{"formula": "CsCd₄O₅", "sg": "Immm", "xc": "ML-r2SCAN+rVV10", "G [GPa]": 32.9}